These calculated values have been blurred a little, so none is exact

We ran approximate DFT-HSE06 on Zn on Ga's site next to Zn on Ga's site in CuAu-I ordered InGaAs2 (space group P-4m2) (an ordered alloy) and found that its binding energy of the complex for neutral defects (positive = bound) is -0.33 eV. When C on O's site next to Hf on Si's site in α-quartz SiO2 (space group P3221) is calculated with approximate DFT-HSE06 (remark: C_O–Hf_Si(-1) has rearranged away from the named sites), the ε(0/-1) − E_v is 4.05 eV. We ran approximate DFT-HSE06 on a vacancy of Te next to a vacancy of Zn in ZnTe (space group F-43m) (remark: v_Te can rearrange into a lower defect) and found that its binding energy of the complex for (V_{Te}–V_{Zn})⁰ from V_{Te}⁺² + V_{Zn}⁻² (positive = bound) is 1.74 eV. We ran approximate DFT-HSE06 on Sr on Hf's site next to a vacancy of O in HfO2 (space group Pca21) and found that its binding energy of the complex for (Sr_{Hf}–V_{O})⁻¹ from Sr_{Hf}⁻² + V_{O}⁺¹ (positive = bound) is 1.39 eV. When V_{Ga}-mediated Sc_{Ga} diffusion in zinc-blende GaAs (charge state -3) is calculated with approximate DFT-HSE06, the migration barrier for 3D diffusion is 2.2 eV. We ran approximate DFT-HSE06 on Ta_{i} diffusion in hexagonal BN (charge state +2, unpaired electrons: 3) and found that its migration energy in the (0 0 1) plane is 1.58 eV. We ran approximate DFT-HSE06 on the Si-O pair (Si_{C}–O_{i}) in 4H-SiC and found that its binding energy of the complex for (Si_{C}–O_{i})⁰ from Si_{C}⁰ + O_{i}⁰ (positive = bound) is 0.71 eV. When the Al-C pair (Al_{Ga}–C_{O}) in beta-Ga2O3 (space group C2/m) is calculated with approximate DFT-HSE06 (remark: Al_Ga–C_O(+2) has rearranged away from the named sites; the host may rearrange around Al_Ga–C_O(+2)), the ε(+2/0) − E_v is 2.24 eV. We ran approximate DFT-r2SCAN on N migration by the vacancy mechanism in BeO (space group P63mc) (wurtzite, on O's site, paired with a vacancy of O, charge -1) (remark: At the highest saddle the closed shell isn't the lowest electronic state) and found that its migration energy in the (0 0 1) plane is 5.1 eV. When the Al-O pair (Al_{Si}–O_{N}) in sinoite (Si2N2O) is calculated with approximate DFT-HSE06 (remark: the host may rearrange around Al_Si–O_N(-2)), the ε(0/-2) − E_v is 5.56 eV. We ran approximate DFT-HSE06 on the N-N pair (N_{O}–N_{O}) in θ-Al2O3 (space group C2/m) and found that its E_c − ε(+2/0) is 5.13 eV. When the Cu-Li pair (Cu_{Zn}–Li_{Zn}) in wurtzite ZnO is calculated with approximate DFT-HSE06 (remark: a level of Li_Zn(0) may be missing; Li_Zn probably holds its hole too weakly here), the binding energy of the complex for neutral defects (positive = bound) is 0.94 eV. We ran approximate DFT-HSE06 on a vacancy of Mg next to a vacancy of O in MgO (space group Fm-3m) and found that its binding energy of the complex for (V_{Mg}–V_{O})⁻¹ from V_{Mg}⁻² + V_{O}⁺¹ (positive = bound) is 1.16 eV. When the Ge-Nb pair (Ge_{Zr}–Nb_{Zr}) in baddeleyite (ZrO2) is calculated with approximate DFT-HSE06, the binding energy of the complex for (Ge_{Zr}–Nb_{Zr})⁻³ from Ge_{Zr}⁻² + Nb_{Zr}⁻¹ (positive = bound) is -0.4 eV. When the O-O pair (O_{i}–O_{i}) in A-type La2O3 is calculated with approximate DFT-HSE06, the ε(+2/0) − E_v is 1.36 eV. When As migration by the interstitial mechanism in Si (space group Fd-3m) (diamond-cubic, charge -1) is calculated with approximate DFT-HSE06, the migration barrier for 3D diffusion is 0.01 eV.